Formula & Method & Remark & Work of separation with slabs frozen at the interface geometry [J m⁻²] \\
\hline
IrW on a-Al2O3, with 2 O/nm² at the interface & ML-r²SCAN & a learned potential made the glass & 2.3 \\
Mg3Fe on a-Al2O3 & ML-r²SCAN & a learned potential made the glass & 1.5 \\